Surrogate-model predictions

Q: What does surrogate r2SCAN give for O-site C with an adjacent O vacancy in charge state +2 in SnO (tetragonal)?
A: The migration barrier is 1.35 eV.

Q: What does ML-estimated HSE06 give for Mg on La's site next to P on O's site in hexagonal La2O3 (remark: shallow levels aren't counted)?
A: The transition level for +6/+4 relative to the VBM is 1.55 eV.

Q: What does surrogate HSE06 give for Li occupying one B site next to substitutional Ca on the B site in h-BN?
A: The binding energy (positive if they attract) (between neutral defects) is 2.85 eV.

Q: What does ML-predicted HSE06 give for Ba at a Zr site next to C substituting for O in monoclinic ZrO2?
A: The stabilization energy of the pair in Ba_Zr(-2) + C_O(+6) → Ba_Zr–C_O(+4) is 3.61 eV.

Task: estimate the ML-predicted r2SCAN result for P atom at an interstitial site with charge +3 in α-Al2O3.
Answer: diffusion barrier 2.78 eV

Q: What does ML-predicted HSE06 give for substitutional Al on the Hf sublattice paired with a K atom at an interstitial site in HfZrO4 (Pc) (an ordered alloy) (remark: shallow levels aren't counted)?
A: The ε(0/-2) − E_V is 5.58 eV.

Task: estimate the estimated HSE06 result for La on Zn's site next to W on In's site in InGaZnO4 (P2/m) (an ordered alloy).
Answer: neutral-state association energy -0.15 eV

Q: What does ML-estimated HSE06 give for the Ga_C-Cu_i complex in 4H-SiC (remark: shallow levels aren't counted)?
A: The +2/+1 thermodynamic level (from VBM) is 0.19 eV.